Estimated by a model fitted to DFT

ML-HSE06 gives the Na(i)–F(O) center in monoclinic ZrO2 an association energy (positive = bound) for (F(O)-Na(i))^{0} formed from F(O)^{0} + Na(i)^{0} of 0.42 eV. surrogate HSE06 gives the Cu(i)–Cr(i) center in 4H-SiC (#186) an association energy (positive = bound) for Fermi energy at the conduction band edge of 0.88 eV. ML-estimated HSE06 predicts that the V(B)–Sc(B) center in cubic BAs (#216) has an association energy (positive = bound) for neutral defects of 0.8 eV. ML-HSE06 gives Ge on B's site next to interstitial K in BN (F-43m) (remark: shallow levels aren't counted) a charge-state transition level (2+/0) under the CBM of 1.42 eV. ML-predicted HSE06 gives a vacancy of O next to interstitial Mn in HfO2 (Pca21) (remark: shallow levels aren't counted) a charge-state transition level (+/0) under the CBM of 2.03 eV. ML-HSE06 predicts that the Ti(Ca)–Li(Ca) center in CaF2 (calcium fluoride) (#225) has an association energy (positive = bound) for (Li(Ca)-Ti(Ca))^{2+} formed from Li(Ca)^{0} + Ti(Ca)^{2+} of 0.45 eV. ML-estimated HSE06 predicts that the P(Si)–Ba(Si) center in alpha-quartz SiO2 (remark: shallow levels aren't counted) has a charge-state transition level (−/3−) under the CBM of 0.48 eV. ML-estimated HSE06 predicts that the Mn(i)–Ga(O) center in ordered Hf0.5Zr0.5O2 (#7) (an ordered alloy) (remark: shallow levels aren't counted) has a charge-state transition level (5+/4+) referenced to the VBM of 2.03 eV. surrogate HSE06 predicts that the Co(i)–In(Zn) center in zinc-blende ZnSe has an association energy (positive = bound) for (In(Zn)-Co(i))^{2+} formed from In(Zn)^{+} + Co(i)^{+} of -0.39 eV. ML-predicted HSE06 predicts that the V(Ti)–Cl(O) center in rutile (TiO2) has an association energy (positive = bound) for Fermi level at the host's own trapped hole's level of 0.66 eV. ML-r²SCAN predicts that B hopping between interstitial positions in bixbyite In2O3 (#206) (+1 charge state) has a migration barrier of 1.63 eV. estimated HSE06 predicts that the Sn(Sc)–In(Sc) center in cubic Sc2O3 (#206) (remark: shallow levels aren't counted) has a charge-state transition level (−/3−) referenced to the VBM of 5.57 eV. estimated HSE06 predicts that the Cu(i)–Al(Ge) center in rutile GeO2 (remark: shallow levels aren't counted) has a charge-state transition level (+/0) referenced to the VBM of 2.34 eV. surrogate HSE06 gives the V(As)–Hf(In) center in CuAu-I ordered In0.5Ga0.5As (#115) (an ordered alloy) an association energy (positive = bound) for Fermi energy at the valence band edge of -0.35 eV. ML-predicted HSE06 predicts that the Li(Al)–Be(Al) center in alpha-Al2O3 (remark: shallow levels aren't counted) has a charge-state transition level (+/0) referenced to the VBM of 0.87 eV. ML-predicted HSE06 predicts that a vacancy of N next to interstitial Ga in wurtzite GaN (P63mc) has an association energy (positive = bound) for (V(N)-Ga(i))^{+} formed from V(N)^{0} + Ga(i)^{+} of 2.79 eV. ML-estimated HSE06 predicts that the Sb(Ge)–B(Ge) center in diamond-cubic Ge has an association energy (positive = bound) for (B(Ge)-Sb(Ge))^{0} formed from B(Ge)^{-} + Sb(Ge)^{+} of 0.34 eV. ML-HSE06 gives As on O's site next to P on O's site in Cu2O (Pn-3m) an association energy (positive = bound) for (As(O)-P(O))^{-} formed from As(O)^{0} + P(O)^{-} of 0.55 eV. estimated r²SCAN gives Pd migration by the vacancy mechanism in TaC (Fm-3m) (rock-salt, on Ta's site, paired with a vacancy of Ta) a migration barrier of 4.28 eV. estimated HSE06 gives the W(Al)–Se(N) center in wurtzite AlN (remark: shallow levels aren't counted) a charge-state transition level (−/2−) under the CBM of 0.25 eV. ML-estimated HSE06 predicts that the Si(La)–Cu(La) center in hexagonal La2O3 (#164) (remark: shallow levels aren't counted) has a charge-state transition level (2+/+) under the CBM of 4.84 eV. ML-predicted HSE06 gives Mo migration by the interstitial mechanism in GaSb (F-43m) (zinc-blende, charge +3) a migration barrier of 1.57 eV. ML-predicted HSE06 gives the V(Ga)–Ta(In) center in InGaZnO4 (indium gallium zinc oxide) (#10) (an ordered alloy) an association energy (positive = bound) for Fermi energy at the valence band edge of 0.34 eV. ML-predicted HSE06 predicts that interstitial Cr next to interstitial Cu in zinc-blende ZnS (F-43m) has an association energy (positive = bound) for (Cr(i)-Cu(i))^{-} formed from Cr(i)^{0} + Cu(i)^{-} of 0.71 eV. ML-HSE06 gives the Na(i)–Ag(Ge) center in zinc-blende Si0.5Ge0.5 (an ordered alloy) an association energy (positive = bound) for Fermi energy at the conduction band edge of 0.96 eV. surrogate HSE06 predicts that the N(i)–Zn(Ga) center in beta-Ga2O3 (remark: shallow levels aren't counted) has a charge-state transition level (0/−) referenced to the VBM of 2.96 eV. ML-predicted HSE06 predicts that the Co(i)–Ge(Ga) center in zinc-blende GaP (#216) has an association energy (positive = bound) for neutral defects of 0.58 eV. ML-estimated HSE06 gives the Ca(Mg)–B(Mg) center in MgO (magnesium oxide) (#225) an association energy (positive = bound) for Fermi energy at the valence band edge of 0.51 eV. ML-HSE06 predicts that the P(O)–Lu(Sn) center in rutile SnO2 (#136) (remark: shallow levels aren't counted) has a charge-state transition level (4+/2+) referenced to the VBM of 1.59 eV. estimated HSE06 gives the Zn(Mo)–Y(Mo) center in 2H-MoS2 (#194) an association energy (positive = bound) for Fermi energy at mid-gap of 0.27 eV. ML-predicted HSE06 predicts that the In(Ga)–C(Ga) center in zinc-blende GaAs has an association energy (positive = bound) for Fermi energy at mid-gap of 0.15 eV. ML-estimated HSE06 gives the F(O)–Ag(Si) center in sinoite (Si2N2O) (remark: shallow levels aren't counted) a charge-state transition level (+/0) referenced to the VBM of 0.46 eV.